Estimates, from a fitted model

Columns: ML-estimated melting point [kelvin]; ML-estimated compression modulus [GPa]; ML-estimated Debye temperature [K]
F6LaRb3 (Fm-3m, cubic) is 1229 30 220
I6K2Sn is 668 11 106
MoH8N2O4 is 500 19 329
Gd0.96Sc0.04S1.01O0.015 is 2515 100 272
Cl6NiTe is 576 14 180
CdHo is 1462 62 216
BCs3F3O9 is 568 16 166
LuTl is 1497 63 143
Dy2O13Te2Ti2 is 1884 140 459
In6Sc4Se15 is 1253 42 208
CsScRh4O8 is 1775 150 366
Cu2Ta3 is 1739 190 292
MnInPt is 1450 100 216
BaSi3 is 1277 45 337
ClO3 is 220 10 206
Cu7Pb3 is 855 90 214
Br6PrRb3 is 975 13 126
GeKNbS5 is 1069 25 237
BiH3 is 322 13 147
AsCl3O is 288 9 164
MgSb is 999 42 248
Hg3O4Tl2 is 809 36 130
Ca0.14Sr0.86F2 is 1561 72 389
In2Sr3P4 is 1495 51 280